Estimates, from a fitted model

For each compound: ML-estimated energy gap [eV]; ML-estimated volume per atom [Å³ per atom]; ML-estimated Young's modulus [gigapascals]
Li2Zn2Ga2Ag2S7 | 3.09 20.3 62
Tl2Ga2SeO3 | 2.46 19.16 54
Zr2DyBrO5 | 4.47 14.73 137
calcium indium silver sulfide (Ca4InAgS6) | 2.70 22.1 74
RbLaSiSe4 | 2.97 30.0 31.6
potassium silver hafnium selenide (KAgHfSe3) | 1.42 25.5 45.9
cesium rubidium platinum bromide (Cs1.94Rb0.06PtBr6) | 1.84 33.6 16.2
Y0.95Dy0.05AgTe2 | 1.23 29.1 55
InCl0.94Br0.06 | 2.40 29.8 21.4
Li2GeTe3 (Cc) | 0.80 28.9 22.2
BaPd(PO3)4 | 2.74 14.20 58
Fe4Ag2GeO8 | 1.89 11.73 129
Rb6Mo2ClO7F3 | 4.36 21.0 29.2
lanthanum cobalt rhodium oxide (LaCo0.1Rh0.9O3) | 1.14 12.29 149
sodium palladium sulfide (Na2PdS8) | 1.79 22.7 24.4
potassium scandium selenide (KSc3Se5) | 1.55 25.4 64